Surrogate-model predictions

According to ML-r2SCAN+rVV10, cubic NbC(100) on hexagonal MoP(0001) has an interface separation energy of 4.2 J m⁻².